Q: What does ML-r2SCAN+rVV10 with HSE06 band edges give for a Mo3Ge(110) [Pm-3n] contact on AlN(10-10) [P63mc] (remark: this method failed a lab check)?
A: The electron barrier is 2.63 eV.

Q: What does ML-r2SCAN+rVV10 give for amorphous Ge70Ti30 oxynitride with 7% N (remark: a learned potential made the glass)?
A: The Young's modulus is 64 GPa.

Q: What does ML-r²SCAN give for the Mg/O-terminated diamond(111) interface?
A: The interface energy is -5.62 J/m².

Q: What does ML-r2SCAN with HSE06 band edges give for a magnesium-site vacancy in Li6Mg7HfP8 in F-43m (under the most favorable growth conditions for the defect) (remark: further charges may be stable)?
A: The formation energy with Fermi level in mid gap is 1.92 eV.

Task: estimate the ML-r2SCAN+rVV10 result for the (100) surface of HgAg2 in I4/mmm.
Answer: surface energy 0.97 J/m2

Q: What does ML-r2SCAN with HSE06 band edges give for the ScB2/diamond(001) interface (remark: this method failed a lab check)?
A: The electron barrier is 4.09 eV.

Task: estimate the ML-r2SCAN+rVV10 with HSE06 band edges result for an Au(111) [Fm-3m] contact on GdAlO3(100) [Pnma], coincidence cell 3 (remark: this method failed a lab check; 4f levels left out).
Answer: electron barrier 3.48 eV

Q: What does ML-r2SCAN+rVV10 give for a SrZnO2(100) [Pnma]/MgB9N(0001) [R-3m] junction (remark: this method failed a lab check)?
A: The work of separation is 1.92 J/m².

Q: What does ML-r2SCAN+rVV10 give for AgInAl4Se8 in C2?
A: The bulk modulus is 40.8 GPa.

Task: estimate the ML-HSE06 with spin–orbit coupling result for a Zn0.125Cd0.625Mg0.25Te/MgSeTe (Te fraction 0.75) heterostructure, strained to InP (001) (remark: this method failed a lab check).
Answer: hole barrier from the first layer into the second 0.69 eV

Q: What does ML-r2SCAN+rVV10 with HSE06 band edges give for Ru(0001) on a K2NiF4-type Sr2TiO4(001) substrate?
A: The electron barrier is 0.83 eV.

Q: What does ML-r²SCAN give for a MgAlF5(110) slab in Immm (from the bulk band edges)?
A: The ionization potential is 10.29 eV.